rhombohedral RhCrSr<sub>3</sub>O<sub>6</sub> [#167] by ML-hybrid DFT (HSE06) => m<sub>e</sub>* 4.5 mₑ
orthorhombic GaBeAsTe [#31] by ML-DFT (r2SCAN) => high-frequency dielectric constant ε<sub>∞</sub> (r2SCAN) 9.0